Approximate values: calculated results with some random noise added.

Method: approximate HSE06; property: ε(0/−1) − E_v; structure: a complex of Ta incorporated on the W sublattice and P incorporated on the Se sublattice in 2H-tungsten(IV) selenide (No. 194); value: -0.11 eV.
Approximate HSE06 | a complex of an interstitial H atom and a substitutional As impurity in cubic diamond (carbon) | ε(+1/0) − E_v | about 2.6 eV
Modelling the Ti vacancy in rutile (titanium(IV) oxide) (remark: sensitive to the host's soft mode; the host may rearrange around v_Ti(0)) with approximate HSE06, one finds that the ε(0/−4) − E_v is 0.23 eV.
Result for a complex of Ti incorporated on the Zr sublattice and Sr incorporated on the Zr sublattice in monoclinic zirconium(IV) oxide (remark: the host may rearrange around Sr_Zr–Ti_Zr(0)), approximate PBE0 level, ε(0/−2) − E_v: about 1.35 eV.
The approximate r2SCAN value of the ε(+5/+3) − E_v for a complex of F incorporated on the O sublattice and C incorporated on the O sublattice in bixbyite diindium trioxide (No. 206) (remark: the host may rearrange around C_O–F_O(+5); C_O–F_O(+5) may not be converged) is 0.89 eV.
This section concerns a complex of Sr incorporated on the Hf sublattice and Lu incorporated on the Hf sublattice in baddeleyite-type hafnium(IV) oxide (remark: the host may rearrange around Lu_Hf–Sr_Hf(0); the host may rearrange around Lu_Hf–Sr_Hf(-1)), whose ε(0/−1) − E_v in approximate PBE0 is about 1.4 eV.
At the approximate r2SCAN level, the ε(−1/−3) − E_v for a complex of Mg incorporated on the Hf sublattice and F incorporated on the O sublattice in hafnium(IV) oxide (No. 29) is about 4.65 eV.
Our approximate r2SCAN estimate of the ε(0/−2) − E_v for Ba on Hf's site next to Zr on Hf's site in monoclinic HfO2 (P21/c) (remark: the host may rearrange around Ba_Hf–Zr_Hf(0)) is 0.99 eV.
System: Be on B's site next to Si on As's site in cubic BAs (F-43m); functional: approximate r2SCAN; ε(0/−1) − E_v: -0.29 eV.
Going by approximate r2SCAN, the ε(+2/+1) − E_v for a complex of an interstitial O atom and a substitutional Se impurity in c-elemental silicon should be about 0.23 eV.
In the case of a complex of N incorporated on the O sublattice and Cl incorporated on the O sublattice in baddeleyite (zirconium(IV) oxide) (remark: the host may rearrange around Cl_O–N_O(+2)), the ε(+2/0) − E_v from approximate HSE06 is about 2.1 eV.
